| Compound | Method | Contact potential [eV] |
|---|---|---|
| LaMg(111) (Pm-3m)/TiSi(210) (Pnma) | ML-r²SCAN+rVV10 | -1.83 |
| YSi2(001) (I4_1/amd)/NdS(100) (Fm-3m) | ML-r²SCAN+rVV10 | 2.22 |